# Learned estimates of DFT results for possibly hypothetical materials

crystal; space group; functional; resistivity at 300 K [μΩ cm]
YW2; Fd-3m; ML-r2SCAN meta-GGA; 29.3